Properties predicted by machine learning for known or invented materials (not first-principles results)

Task: estimate the ML-r2SCAN with HSE06 band edges result for the Ta$_2$Co–CdSe(0001) interface (remark: this method failed a lab check).
Answer: n-SBH -0.5 eV